Estimated by a model fitted to DFT

| Crystal | Method | Remark | Work of separation [J/m²] |
|---|---|---|---|
| Pm-3m NdCd(100) on Pm-3m YZn(110) | ML-predicted r2SCAN+rVV10 | - | 1.96 |
| P$\bar{6}$m2 NbN (10$\bar{1}$0)/Pnma NiSi (111) | ML-predicted r2SCAN+rVV10 | - | 2.41 |
| P-31c Ti3O(10-10) on Fm-3m NiSi2(110) | ML-predicted r2SCAN+rVV10 | - | 3.03 |
| P6$_3$/mmc Zr (0001)/Pnma SrNbO$_3$ (010) | ML-predicted r2SCAN+rVV10 | - | 2.92 |
| P6/mmm NbAu$_2$ (10$\bar{1}$0)/P$\bar{3}$m1 Mg$_3$Sb$_2$ (0001) | ML-predicted r2SCAN+rVV10 | this method failed a lab check: work of separation | 2.38 |
| Pm$\bar{3}$m ScPt$_3$ (100)/Pm$\bar{3}$m ZrRu (111) | ML-predicted r2SCAN+rVV10 | - | 4.27 |
| P6$_3$/mmc Ti$_3$Al (10$\bar{1}$0)/C2/m NbTe$_2$ (20$\bar{1}$) | ML-predicted r2SCAN+rVV10 | - | 1.91 |
| Cmcm BaPd (010)/R$\bar{3}$m Sb$_2$Te$_3$ (0001) | ML-predicted r2SCAN+rVV10 | this method failed a lab check: work of separation | 1.1 |